Neural-network predictions for materials that may not exist (not simulated directly)

crystal, space group, method, long-wavelength birefringence
BiInMg8P2Se8, "P3m1, trigonal", ML-r²SCAN+rVV10 shifted to the HSE06 gap, 0.071
CrGdO3, "Pnma, orthorhombic", ML-r²SCAN+U shifted to the HSE06 gap, 0.031
MgHPO4, "R-3, rhombohedral", ML-r²SCAN shifted to the HSE06 gap, 0.0140
Au3InS2, "P-3m1, trigonal", ML-r²SCAN shifted to the HSE06 gap + spin-orbit coupling, 0.246
NiSrF4, "C2/c, monoclinic", ML-r²SCAN+U shifted to the HSE06 gap, 0.0165
TiK3F8, "Cmcm, orthorhombic", ML-r²SCAN shifted to the HSE06 gap, 0.101
CoSrF4, C2, ML-r²SCAN+U+rVV10 shifted to the HSE06 gap, 0.0176
Na2BaSiS4, I-42m, ML-r²SCAN+rVV10 shifted to the HSE06 gap, 0.0203
Co5ZnBa6C6O24, "P1, triclinic", ML-r²SCAN+U shifted to the HSE06 gap, 0.088
Li5MoO5, C2/m, ML-r²SCAN+U shifted to the HSE06 gap, 0.142
Be8Rb8Si3Te3As10, "P-1, triclinic", ML-r²SCAN+rVV10 shifted to the HSE06 gap, 0.185
NiCr3Se6N24, "P-6m2, hexagonal", ML-r²SCAN+U shifted to the HSE06 gap, 0.40
Hf5CeSr24O36, "P21/m, monoclinic", ML-r²SCAN shifted to the HSE06 gap, 0.0124
KNF6, "R-3m, rhombohedral", ML-r²SCAN shifted to the HSE06 gap, 0.0097
NaCl, "Cmcm, orthorhombic", ML-r²SCAN shifted to the HSE06 gap, 0.0049
C15H15FO6, P21, ML-r²SCAN+rVV10 shifted to the HSE06 gap, 0.154
Mn2Ga4Sr12O15, "Pnn2, orthorhombic", ML-r²SCAN shifted to the HSE06 gap, 0.038
ScSr2O3Cl, "P-421m, tetragonal", ML-r²SCAN shifted to the HSE06 gap, 0.0149
BeLaTlF6, "P-1, triclinic", ML-r²SCAN shifted to the HSE06 gap, 0.0177
BiAlZnTe, "R3m, rhombohedral", ML-r²SCAN+rVV10 shifted to the HSE06 gap, 0.059
K2HfVO6, P1, ML-r²SCAN+U shifted to the HSE06 gap, 0.221
Ba3(BO3)2, C2/m, ML-r²SCAN shifted to the HSE06 gap, 0.065
PtBaAgF6, "P42nm, tetragonal", ML-r²SCAN shifted to the HSE06 gap, 0.079
FeMn5SrP7O27, "Cmce, orthorhombic", ML-r²SCAN+U shifted to the HSE06 gap, 0.115